Machine-learning estimates, not calculations

Task: estimate the ML-predicted r²SCAN+rVV10 result for tetragonal CoPt(001)/cubic TbHg(110).
Answer: ideal work of separation 3.74 J/m^2

Task: estimate the ML-predicted r²SCAN+rVV10 result for orthorhombic SrCaSi(001)/rhombohedral CaCO3(10-14).
Answer: ideal work of separation 0.86 J/m^2

Task: estimate the ML-predicted r²SCAN+rVV10 result for the Sr-terminated SrZrO3(010)–Ir(111) interface (remark: this method failed a lab check: a work of adhesion's change between two substrates).
Answer: ideal work of separation 1.11 J/m^2

Task: estimate the ML-predicted r²SCAN+rVV10 result for tetragonal LaCuOS(102)/orthorhombic perovskite KNbO3(010).
Answer: ideal work of separation 1.03 J/m^2

Q: What does ML-predicted r²SCAN+rVV10 give for P-Ti3AlC(100)/tetragonal Mo2B(211)?
A: The ideal work of separation is 4.53 J/m^2.

Task: estimate the ML-predicted r²SCAN+rVV10 result for hexagonal Y5Ge3(10-10)/delafossite PtCoO2(01-12).
Answer: ideal work of separation 3.45 J/m^2

Q: What does ML-predicted r²SCAN+rVV10 give for rhombohedral Y2C(0001)/Cu3Au-type VIr3(111)?
A: The ideal work of separation is 3.87 J/m^2.

Task: estimate the ML-predicted r²SCAN+rVV10 result for rhombohedral Tl2O(0001)/cubic PbS(100).
Answer: ideal work of separation 0.44 J/m^2

Task: estimate the ML-predicted r²SCAN+rVV10 result for tetragonal NbAs(001)/orthorhombic Ni2Si(001).
Answer: ideal work of separation 4.49 J/m^2

Task: estimate the ML-predicted r²SCAN+rVV10 result for P63/mmc Be(10-10) on Cmcm SnSe(010) (remark: this method failed a lab check: work of separation).
Answer: ideal work of separation 0.9 J/m^2

Task: estimate the ML-predicted r²SCAN+rVV10 result for tetragonal Ta2B(001)/face-centered cubic Al(100).
Answer: ideal work of separation 3.96 J/m^2

Q: What does ML-predicted r²SCAN+rVV10 give for A15 Nb3Au(100)/chalcopyrite CaGeN2(110) (remark: this method failed a lab check: work of separation)?
A: The ideal work of separation is 3.12 J/m^2.

Q: What does ML-predicted r²SCAN+rVV10 give for fcc Cu(110)/monoclinic BaBiO3(10-1) (remark: this method failed a lab check: work of separation)?
A: The ideal work of separation is 2.08 J/m^2.

Task: estimate the ML-predicted r²SCAN+rVV10 result for orthorhombic Zr3AlN(001)/CsCl-type VTc(110).
Answer: ideal work of separation 4.07 J/m^2

Task: estimate the ML-predicted r²SCAN+rVV10 result for Cmcm ZrSi2(001) on P4/mmm FePt(100).
Answer: ideal work of separation 3.72 J/m^2

Q: What does ML-predicted r²SCAN+rVV10 give for face-centered cubic Th(111)/hexagonal Dy(0001)?
A: The ideal work of separation is 2.45 J/m^2.

Q: What does ML-predicted r²SCAN+rVV10 give for B2 HoHg(110)/orthorhombic CsO(011) (remark: this method failed a lab check: work of separation)?
A: The ideal work of separation is 0.62 J/m^2.

Q: What does ML-predicted r²SCAN+rVV10 give for tetragonal TiAl(110)/trigonal MgI2(01-11) (remark: this method failed a lab check: work of separation)?
A: The ideal work of separation is 0.71 J/m^2.

Q: What does ML-predicted r²SCAN+rVV10 give for C2/c Ta2O5(110) on C2/m HgCdO2(11-1)?
A: The ideal work of separation is 0.98 J/m^2.

Task: estimate the ML-predicted r²SCAN+rVV10 result for Pnma BaI2(100) on Pbcn Rh2O3(100).
Answer: ideal work of separation 0.87 J/m^2

Task: estimate the ML-predicted r²SCAN+rVV10 result for body-centered cubic Mo(111)/rhombohedral KYS2(10-11) (remark: this method failed a lab check: work of separation).
Answer: ideal work of separation 1.17 J/m^2

Task: estimate the ML-predicted r²SCAN+rVV10 result for cubic ZrRh3(110)/face-centered cubic Au(100).
Answer: ideal work of separation 3.58 J/m^2

Q: What does ML-predicted r²SCAN+rVV10 give for monoclinic TaSb2(10-1)/cubic Laves phase YRh2(100)?
A: The ideal work of separation is 2.53 J/m^2.

Task: estimate the ML-predicted r²SCAN+rVV10 result for monoclinic Bi2O3(10-1)/cubic Si(110).
Answer: ideal work of separation 0.88 J/m^2